Learned estimates of DFT results for materials that may not exist (not first-principles results).

amorphous Ga6Ge26Si19Se49
functional: ML-DFT-HSE06
remark: a learned potential made the glass
predicted bandgap energy with band tails omitted: 2.00 eV

amorphous (Al2O3)0.522(Ga2O3)0.217(MgO)0.261
functional: ML-DFT-r2SCAN
remark: a learned potential made the glass
predicted E_gap (incl. tail states): 3.62 eV

amorphous Si0.86Sc0.14O1.428N0.335
functional: ML-DFT-HSE06
remark: a learned potential made the glass
predicted E_gap (incl. tail states): 4.61 eV

amorphous (SiO2)0.87(Sc2O3)0.09(La2O3)0.04
functional: ML-DFT-HSE06
remark: a learned potential made the glass
predicted E_gap (incl. tail states): 5.79 eV

amorphous Si0.57Al0.43O1.506N0.186
functional: ML-DFT-HSE06
remark: a learned potential made the glass
predicted E_gap (incl. tail states): 4.90 eV

amorphous Si0.64Al0.36O1.149N0.447
functional: ML-DFT-r2SCAN
remark: a learned potential made the glass
predicted E_gap (incl. tail states): 3.73 eV

amorphous Ga5Ge12Se83
functional: ML-r2SCAN+D3
remark: a learned potential made the glass
predicted bandgap energy with band tails omitted: 1.60 eV

amorphous Si29As10Te30Se31
functional: ML-DFT-HSE06
remark: a learned potential made the glass
predicted bandgap energy with band tails omitted: 2.13 eV

amorphous Si0.83Y0.08Al0.09O1.615N0.2
functional: ML-DFT-r2SCAN
remark: a learned potential made the glass
predicted E_gap (incl. tail states): 4.06 eV

amorphous Ge3Si29Se68
functional: ML-r2SCAN+D3
remark: a learned potential made the glass
predicted bandgap energy with band tails omitted: 2.27 eV

amorphous (SiO2)0.876(Y2O3)0.084(Al2O3)0.039
functional: ML-DFT-HSE06
remark: a learned potential made the glass
predicted E_gap (incl. tail states): 5.97 eV

amorphous La54Si42Al4 oxide
functional: ML-DFT-HSE06
remark: a learned potential made the glass
predicted E_gap (incl. tail states): 5.63 eV

amorphous In23Ga9Ge12Se56
functional: ML-r2SCAN+D3
remark: a learned potential made the glass
predicted bandgap energy with band tails omitted: 1.71 eV

amorphous Sr46Cu31Sc23 oxynitride with 37% N
functional: ML-DFT-HSE06
remark: a learned potential made the glass
predicted E_gap (incl. tail states): 2.92 eV

amorphous Ga14As9Sb4Te73
functional: ML-DFT-HSE06
remark: a learned potential made the glass
predicted bandgap energy with band tails omitted: 1.25 eV

amorphous Sb78Ti11Y11 oxide
functional: ML-DFT-HSE06
remark: a learned potential made the glass
predicted E_gap (incl. tail states): 3.67 eV